{"compound": "Bi2AuZr3Sc3", "space_group": "Cmcm, orthorhombic", "method": "ML-r2SCAN", "electrical resistivity times electron MFP [×10⁻¹⁶ Ω m²]": 24}
{"compound": "CsTl3Te2", "space_group": "C2/m", "method": "ML-r2SCAN+rVV10 shifted to the HSE06 gap", "long-wavelength refractive index": 3.1}
{"compound": "CaGa4S7", "space_group": "Pmn21", "method": "ML-r2SCAN", "maximum shear piezoelectric response d_shear [pC/N]": 11}
{"compound": "Hf3Mn2CoAs2Ru5", "space_group": "P-6m2, hexagonal", "method": "ML-r2SCAN", "Js [T]": 0.02}